strontium aluminum iron nitride Sr3AlFeN4 [P21], (10-2) face
functional: ML-DFT-r2SCAN
valence band maximum below the vacuum level: 1.9 eV

RbSi6C6H12I [P21/m]
functional: ML-DFT-r2SCAN
bulk modulus: 16 GPa

Ag4 Ge2 Hg1 S7 [Cc], F substitutional on S (FS), in the growth that favours it most
functional: ML-r2SCAN with HSE06 band edges
remark: further charges may be stable
formation energy with the Fermi level at midgap: 0.5 eV

calcium yttrium telluride CaY4Te5 [Pbam]
functional: ML-r2SCAN+rVV10
intraband plasma frequency: 3.6 eV

InGaP (In fraction 0.9375)/In0.6875Al0.3125As0.625P0.375 grown on Ge(110)
functional: ML-HSE06+SOC
remark: this method failed a lab check
conduction band discontinuity ΔE_c (positive if higher in In0.6875Al0.3125As0.625P0.375): 0.1 eV

FeMn3 intermetallic [P-3m1]
functional: ML-DFT-PBEsol
bulk resistivity at room temperature: 66 μΩ-cm

β-(Al0.25Ga0.75)2O3/β-(Al0.625Ga0.375)2O3 grown on β-Al0.5Ga1.5O3(001)
functional: an ML model of a dielectric-dependent hybrid+SOC
remark: this method failed a lab check
valence band discontinuity ΔE_v (positive if higher in β-Al0.5Ga1.5O3): 0.2 eV

Ba3Zn8In3 [Immm]
functional: ML-DFT-PBEsol
bulk resistivity at room temperature: 61 μΩ-cm